# ML estimates for possibly hypothetical materials

When bcc W(110) deposited on Ba₅Nb₄O₁₅(0001) is calculated with ML-r2SCAN+rVV10 with HSE06 band edges (remark: this method failed a lab check), the electron injection barrier is 0.3 eV.
When P6/mmm TaB2(0001) on Cmc21 Mg2PN3(100) is calculated with ML-r2SCAN+rVV10 with HSE06 band edges (remark: this method failed a lab check), the electron injection barrier is 3.2 eV.
When Pm-3m Cu3Au(100) on Pmn21 Cu3AsS4(010) is calculated with ML-r2SCAN+rVV10 with HSE06 band edges (remark: this method failed a lab check), the electron injection barrier is 0.4 eV.
When Mo₃Si(100) deposited on CaPtF₆(11-20), lattice match 2 is calculated with ML-r2SCAN+rVV10 with HSE06 band edges (remark: this method failed a lab check), the electron injection barrier is 1.1 eV.
When InBi(001) deposited on BaZnF₄(010) is calculated with ML-r2SCAN+rVV10 with HSE06 band edges (remark: this method failed a lab check), the electron injection barrier is 2.4 eV.
When P63/mmc NbSe2(0001) on I-42d SiO2(110), fit 2 is calculated with ML-r2SCAN+rVV10 with HSE06 band edges (remark: this method failed a lab check), the electron injection barrier is 3.3 eV.
We ran ML-r2SCAN+rVV10 with HSE06 band edges on Cr₂AlC(0001) deposited on V₂O₅(001) (remark: this method failed a lab check) and found that its electron injection barrier is 0.3 eV.
We ran ML-r2SCAN+rVV10 with HSE06 band edges on CoGa(111) deposited on Sb₂Se₃(101), lattice match 2 (remark: this method failed a lab check) and found that its electron injection barrier is 0.7 eV.
We ran ML-r2SCAN+rVV10 with HSE06 band edges on LaH₂(111) deposited on Ca₂Si(001) (remark: this method failed a lab check) and found that its electron injection barrier is 0.3 eV.
We ran ML-r2SCAN+rVV10 with HSE06 band edges on Cu₃Al(100) deposited on SrBiO₃(010) (remark: this method failed a lab check) and found that its electron injection barrier is 0.1 eV.
When NbAu₂(11-20) deposited on CdP₂(100) is calculated with ML-r2SCAN+rVV10 with HSE06 band edges (remark: this method failed a lab check), the electron injection barrier is 1.1 eV.
When P6/mmm YCo5(11-21) on Pnma LaCrO3(110) is calculated with ML-r2SCAN+rVV10 with HSE06 band edges (remark: this method failed a lab check), the electron injection barrier is 1.9 eV.
We ran ML-r2SCAN+rVV10 with HSE06 band edges on TbHg(100) deposited on ZnAs₂(100) (remark: this method failed a lab check; 4f levels left out) and found that its electron injection barrier is 0.4 eV.
We ran ML-r2SCAN+rVV10 with HSE06 band edges on P4/mmm CoPt(100) on Pnma Ba3GeO(010) (remark: this method failed a lab check) and found that its electron injection barrier is 0.7 eV.
When Hf₃Si₂(110) deposited on 4H SiC(0001)A is calculated with ML-r2SCAN+rVV10 with HSE06 band edges (remark: this method failed a lab check), the electron injection barrier is 1.5 eV.
When bcc W(111) deposited on Mg₄Ta₂O₉(0001) is calculated with ML-r2SCAN+rVV10 with HSE06 band edges (remark: this method failed a lab check), the electron injection barrier is 1.3 eV.
When TaB(111) deposited on AgInO₂(01-12) is calculated with ML-r2SCAN+rVV10 with HSE06 band edges (remark: this method failed a lab check), the electron injection barrier is -0.1 eV.
When P4/mbm Mo3B2(100) on P212121 BeO2H2(101), fit 2 is calculated with ML-r2SCAN+rVV10 with HSE06 band edges (remark: this method failed a lab check), the electron injection barrier is 2.3 eV.
We ran ML-r2SCAN+rVV10 with HSE06 band edges on TaSi₂(10-10) deposited on rhombohedral Ga₂O₃(0001) (remark: this method failed a lab check) and found that its electron injection barrier is 0.7 eV.
We ran ML-r2SCAN+rVV10 with HSE06 band edges on Nb(110) deposited on Ca₂PI(0001) (remark: this method failed a lab check) and found that its electron injection barrier is 0.9 eV.
We ran ML-r2SCAN+rVV10 with HSE06 band edges on HfB₂(10-11) deposited on BiTaO₄(010) (remark: this method failed a lab check) and found that its electron injection barrier is 1.6 eV.
When YGe(001) deposited on Pb₂ZrTiO₆(110) [perovskite (100)] is calculated with ML-r2SCAN+rVV10 with HSE06 band edges (remark: this method failed a lab check), the electron injection barrier is 0.4 eV.
We ran ML-r2SCAN+rVV10 with HSE06 band edges on P6/mmm YSi2(10-10) on P-4m2 HgCdTe2(001) [zincblende (100)] (remark: this method failed a lab check) and found that its electron injection barrier is -0.1 eV.
When Pm-3m LaPd3(100) on F-43m ZnSe(110) is calculated with ML-r2SCAN+rVV10 with HSE06 band edges (remark: this method failed a lab check), the electron injection barrier is 1.0 eV.